Surrogate-model predictions

At the ML-estimated r²SCAN+rVV10 level, P4/mbm V3B2(201) on Pm-3m SrTl(100) shows an interfacial work of separation of 2.1 J m⁻².
At the ML-estimated r²SCAN+rVV10 level, Pm-3m ScF3(100) on P4/nmm AgLaOS(102) shows an interfacial work of separation of 0.6 J m⁻².
At the ML-estimated r²SCAN+rVV10 level, a VIr₃(100) (Pm3̄m)/TiPtGe(100) (F4̄3m) junction (remark: this method failed a lab check: work of separation) shows an interfacial work of separation of 4.3 J m⁻².
According to ML-estimated r²SCAN+rVV10, Pm-3m PrHg(110) on Im-3m K(110) has an interfacial work of separation of 0.7 J m⁻².
According to ML-estimated r²SCAN+rVV10, a Cu₃VS₄(110) (P4̄3m)/beryllium selenide (110) (F4̄3m) junction has an interfacial work of separation of 0.8 J m⁻².
According to ML-estimated r²SCAN+rVV10, a PdHg(101) (P4/mmm)/tantalum(V) nitride (001) (Cmcm) junction (remark: this method failed a lab check: work of separation) has an interfacial work of separation of 1.3 J m⁻².
At the ML-estimated r²SCAN+rVV10 level, P6/mmm LaZn5(0001) on P6/mmm HfB2(0001) shows an interfacial work of separation of 4.5 J m⁻².
At the ML-estimated r²SCAN+rVV10 level, a tantalum nitride (101̄0) (P6̄2m)/iron diarsenide (001) (Pnnm) junction (remark: this method failed a lab check: work of separation) shows an interfacial work of separation of 3.5 J m⁻².
At the ML-estimated r²SCAN+rVV10 level, a vanadium monoboride (010) (Cmcm)/IrGe(001) (Pnma) junction shows an interfacial work of separation of 4.6 J m⁻².
At the ML-estimated r²SCAN+rVV10 level, a Hf₅Ge₃(101̄0) (P6₃/mcm)/tungsten(100) (Im3̄m) junction shows an interfacial work of separation of 5.3 J m⁻².
According to ML-estimated r²SCAN+rVV10, a barium chloride (100) (Pnma)/silver iodide (110) (F4̄3m) junction has an interfacial work of separation of 0.4 J m⁻².
At the ML-estimated r²SCAN+rVV10 level, a barium stannate (100) (Pm3̄m)/zinc chloride (100) (Pna2₁) junction shows an interfacial work of separation of 1 J m⁻².
At the ML-estimated r²SCAN+rVV10 level, Fm-3m Rh2P(111) on I4/m Ti5Se4(110) shows an interfacial work of separation of 1.8 J m⁻².
At the ML-estimated r²SCAN+rVV10 level, a bismuth tantalate (010) (Pnna)/gallium phosphate (101̄0) (P3₁21) junction shows an interfacial work of separation of 0.3 J m⁻².
According to ML-estimated r²SCAN+rVV10, Pb(001) on Zr-ended Zr2SnC(0001) (211 MAX structure) (remark: this method has passed no lab check, and failed one on pairs that react) has an interfacial work of separation of 2.5 J m⁻².
At the ML-estimated r²SCAN+rVV10 level, a nickel subsulfide (101̄1) (R32)/iron diphosphide (101) (Pnnm) junction (remark: this method failed a lab check: work of separation) shows an interfacial work of separation of 2.2 J m⁻².
At the ML-estimated r²SCAN+rVV10 level, lanthanum(111) in contact with orthorhombic perovskite-structured strontium hafnate (001) (remark: this method failed a lab check: a work of adhesion's change between two substrates) shows an interfacial work of separation of 1.6 J m⁻².
At the ML-estimated r²SCAN+rVV10 level, Pnma Sb2S3(100) on F-43m ScPdSb(110) shows an interfacial work of separation of 1 J m⁻².
According to ML-estimated r²SCAN+rVV10, vanadium(110) in contact with wurtzite-structured zinc oxide (112̄0) (remark: this method failed a lab check: a work of adhesion's change between two substrates) has an interfacial work of separation of 3.2 J m⁻².
At the ML-estimated r²SCAN+rVV10 level, a Ti₃AlC(100) (Pm3̄m)/VFeSb(110) (F4̄3m) junction (remark: this method failed a lab check: work of separation) shows an interfacial work of separation of 3.3 J m⁻².
According to ML-estimated r²SCAN+rVV10, a barium metasilicate (001) (P2₁2₁2₁)/TaVO₅(101) (Pnma) junction has an interfacial work of separation of 0.4 J m⁻².
At the ML-estimated r²SCAN+rVV10 level, a vanadium pentoxide (001) (P2₁/m)/neodymium oxyselenide (0001) (P3̄m1) junction shows an interfacial work of separation of 0.9 J m⁻².
According to ML-estimated r²SCAN+rVV10, Immm RbO(011) on Pbcm CaNb2O4(010) has an interfacial work of separation of 1.2 J m⁻².
At the ML-estimated r²SCAN+rVV10 level, a titanium aluminum carbide 312 (0001) (P6₃/mmc)/Y₂BiO₂(001) (I4/mmm) junction shows an interfacial work of separation of 3.3 J m⁻².